{"compound": "Ca6RuN5", "space_group": "Cmcm", "method": "ML-r²SCAN", "enthalpy of formation [eV/atom]": -0.9}
{"compound": "rhombohedral strontium titanium oxide Sr4TiO6", "space_group": "R-3c", "system": "(01-12) surface, from the bulk band edges", "method": "ML-r²SCAN", "ionization energy [eV]": 2.6}